| Compound | Space group | Case | Functional | Remark | Result |
|---|---|---|---|---|---|
| amorphous Ge44Si17Se39 | - | - | ML-r2SCAN+rVV10 | a learned potential made the glass | mean bond length 2.42 Å |
| Nb48Si15Sb | No. 1 | - | ML-r2SCAN | - | Young's modulus 207 GPa |
| SrCr2In2TeO3F8 | No. 62 | at 300 K | ML-r2SCAN+U | - | median speed (heat carriers) 2.1 km/s |
| NiRh5Ir2 | No. 139 | - | ML-r2SCAN | - | states at Fermi level with spin-orbit coupling 1.1 per eV per atom |
| Tl3MoO3Br3 | No. 146 | - | ML-r2SCAN shifted to the HSE06 gap | - | onset of direct absorption at 10 per μm 3.5 eV |
| BaSr2Sn3O9 | No. 5 | at 300 K | ML-r2SCAN | - | lattice thermal conductivity in 100 nm grains 2.5 W/(m K) |
| YNbZn3 | No. 63 | - | ML-r2SCAN | - | lowest plasmon 15 eV |
| SrCa2Sn6F18 | No. 11 | - | ML-r2SCAN+U and HSE06 | - | ionic permittivity 11 |
| Y2Al2Sn | Cmmm | - | ML-r2SCAN | - | density 5.0 g/cm³ |
| SrMnAsF | No. 129 | - | ML-r2SCAN | - | predicted gap slope with log volume 1.2 eV |
| Cs2PtBr5Cl | No. 107 | - | ML-r2SCAN+rVV10 | - | electron mass (in the ab plane) 0.6 m_e |
| RaLa2O4 | No. 62 | - | ML-r2SCAN | - | Young's modulus 106 GPa |